These calculated values have been blurred a little, so none is exact

We ran approximate hybrid DFT (HSE06) on the Vac_O-Vac_Si complex in sinoite (Si2N2O) and found that its (0/-1) charge transition level above the VBM is 2.15 eV.
When N on O's site next to N on O's site in MgO (Fm-3m) is calculated with approximate hybrid DFT (HSE06), the E_bind ((N_O-N_O)^-2 formed from N_O^-1 + N_O^-1, positive if bound) is -1 eV.
When Vac_O in cubic Y2O3 is calculated with approximate hybrid DFT (HSE06), the (+1/0) charge transition level above the VBM is 4.37 eV.
We ran approximate hybrid DFT (HSE06) on the La_Hf-H_i complex in monoclinic HfO2 and found that its E_bind (E_F at midgap, positive if bound) is 0.41 eV.
We ran approximate hybrid DFT (HSE06) on the C_Si-Mg_Si complex in β-Si3N4 and found that its (-1/-2) charge transition level above the VBM is 2.18 eV.
When Hf on La's site next to Si on La's site in hexagonal La2O3 (P-3m1) is calculated with approximate hybrid DFT (HSE06) (remark: the host may rearrange around Hf_La–Si_La(0)), the E_bind ((Hf_La-Si_La)^0 formed from Hf_La^+1 + Si_La^-1, positive if bound) is 0.88 eV.
We ran approximate hybrid DFT (HSE06) on the Ge_Al-Hf_Al complex in corundum (Al2O3) and found that its E_bind ((Ge_Al-Hf_Al)^-2 formed from Ge_Al^-1 + Hf_Al^-1, positive if bound) is 2.02 eV.
We ran approximate hybrid DFT (HSE06) on a vacancy of Cd next to a vacancy of Cd in zinc-blende CdTe (F-43m) (remark: v_Cd–v_Cd(0) can rearrange into a lower defect; the host may rearrange around v_Cd–v_Cd(0); v_Cd–v_Cd can rearrange into a lower defect) and found that its E_bind ((Vac_Cd-Vac_Cd)^0 formed from Vac_Cd^0 + Vac_Cd^0, positive if bound) is 1.6 eV.
When Sn on Si's site next to interstitial Ni in diamond cubic Si (Fd-3m) is calculated with approximate hybrid DFT (HSE06) (remark: Sn_Si–Ni_i(0) is lower with its parts further apart), the E_bind (E_F at the CBM, positive if bound) is -0.02 eV.
We ran approximate hybrid DFT (HSE06) on the Ga_Si-P_Si complex in low quartz (SiO2) and found that its E_bind ((Ga_Si-P_Si)^+1 formed from Ga_Si^0 + P_Si^+1, positive if bound) is 0.31 eV.
When S migration by the interstitial mechanism in ZrO2 (P21/c) (monoclinic, charge -2) is calculated with approximate DFT (r2SCAN) (remark: r2SCAN's barrier changed by +0.90 eV from the smaller supercell to the larger, so it may not be converged in the cell's size; The r2SCAN search in 240 sites also met a path whose top is at only about 1.1 eV), the migration energy barrier E_m parallel to the (1 0 0) plane is 2.05 eV.
When O on As's site next to Zn on Ga's site in zinc-blende GaAs (F-43m) is calculated with approximate hybrid DFT (HSE06) (remark: the host may rearrange around O_As–Zn_Ga(-2); at or just beyond a band edge in HSE06), the (0/-2) charge transition level above the VBM is 1.73 eV.
When the N_O-Zr_Sc complex in bixbyite Sc2O3 is calculated with approximate hybrid DFT (HSE06), the (+2/+1) charge transition level above the VBM is 2.11 eV.
When Sc on Hf's site next to Sr on Hf's site in HfZrO4 (Pc) (an ordered alloy) is calculated with approximate hybrid DFT (HSE06) (remark: the host may rearrange around Sc_Hf–Sr_Hf(+1); the host may rearrange around Sr_Hf(+1)), the E_bind ((Sc_Hf-Sr_Hf)^+1 formed from Sc_Hf^0 + Sr_Hf^+1, positive if bound) is 0.8 eV.
When the B_C-Mg_Si complex in 4H-SiC is calculated with approximate hybrid DFT (HSE06) (remark: B_C–Mg_Si can rearrange into a lower defect), the (-1/-2) charge transition level below the CBM is 1.19 eV.
When Si on Zn's site next to a vacancy of O in wurtzite ZnO (P63mc) is calculated with approximate hybrid DFT (HSE06) (remark: Si_Zn–v_O(+4) may not be converged), the E_bind (E_F at midgap, positive if bound) is -2.01 eV.